Machine-learning estimates, not calculations

{"formula": "P6/mmm CoSn(10-10) on Cmcm V2B3(010)", "xc": "surrogate r²SCAN+rVV10", "interface separation energy [J m⁻²]": 3.78}
{"formula": "P4/nmm CuMnAs(100) on Cmcm NiB(110)", "xc": "surrogate r²SCAN+rVV10", "interface separation energy [J m⁻²]": 2.84}
{"formula": "R-3m RbHoS2(0001) on P-3m1 CaO2H2(0001)", "xc": "surrogate r²SCAN+rVV10", "interface separation energy [J m⁻²]": 0.2}
{"formula": "RbF(100) with a BaPd(010) overlayer", "xc": "surrogate r²SCAN+rVV10", "remark": "this method failed a lab check: work of separation", "interface separation energy [J m⁻²]": 0.31}
{"formula": "RbTmS2(0001) with a BaO2H2(001) overlayer", "xc": "surrogate r²SCAN+rVV10", "interface separation energy [J m⁻²]": 0.66}
{"formula": "R-3m Sb(0001) on Pnnm Pd2B(101)", "xc": "surrogate r²SCAN+rVV10", "interface separation energy [J m⁻²]": 1.26}
{"formula": "ScSb(100) with a SrHg(100) overlayer", "xc": "surrogate r²SCAN+rVV10", "interface separation energy [J m⁻²]": 1.23}
{"formula": "Bi2O2Se(101) with a GeS(100) overlayer", "xc": "surrogate r²SCAN+rVV10", "interface separation energy [J m⁻²]": 0.37}